Surrogate-model predictions

At the estimated hybrid DFT (HSE06) level, a zirconium atom occupying a carbon lattice site complexed with fluorine at an interstitial site in 3C-silicon carbide shows an E$_{bind}$ for E$_{F}$ at the CBM (energy cost of separating the pair) of 0.98 eV.